Values estimated by a neural network

formula; symmetry; functional; Poisson ratio (ν)
NaZn14FeO16; Pmmm; ML-r2SCAN+U; 0.324